| formula | space group | functional | result |
|---|---|---|---|
| tetragonal Ca2NiO3F | I4mm | ML-r²SCAN+U | interband ε_2 at 0.5 eV 7.4 |
| triclinic K3Rb2TlBr6 | P-1 | ML-r²SCAN+rVV10 shifted to the HSE06 gap | refractive index n (λ → ∞) 1.71 |
| monoclinic Tl3Au2USe6 | C2/m | ML-r²SCAN+rVV10 shifted to the HSE06 gap | predicted onset energy in excess of the band gap E_g 0.232 eV |
| trigonal ZnBe2V2O8 | P-3 | ML-DFT-r2SCAN | second-order elastic constant C44 50.3 GPa |